Surrogate-model predictions

crystal, symmetry, case, functional, result
corundum Al2O3, -, "palladium hopping between interstitial positions, q = +1", surrogate r2SCAN, migration barrier 1.98 eV
CuAu-I ordered InGaAs2, P-4m2, "Re on In's site next to a vacancy of Ga, an ordered alloy", surrogate HSE06, Eb for Re_In⁺ + V_Ga²⁻ -> (Re_In-V_Ga)⁻ (isolated defects minus complex) 1.13 eV